A fitted model's guesses (not simulated directly).

Formula, Symmetry, Functional, Result
"Ga₀.₆₈₇₅Al₀.₃₁₂₅As–Ga₀.₅₆₂₅Al₀.₄₃₇₅As heterointerface, pseudomorphic on Al₀.₁₂₅Ga₀.₈₇₅P(110)", -, ML-HSE06+SOC, predicted Eg(second layer) 1.3 eV
Co₃Ru, "P6₃/mmc, hexagonal", ML-r2SCAN, worst-axis ρ0λ 10 ×10⁻¹⁶ Ω m²
Na₂CuHgF₈, "Fmmm, orthorhombic", ML-r2SCAN, E(VB) − E(VB−1) in the spin channel of the valence-band maximum 0.33 eV
Ac₄NiIrN₂, "R3m, rhombohedral", ML-r2SCAN, μ_0M_s 0.03 T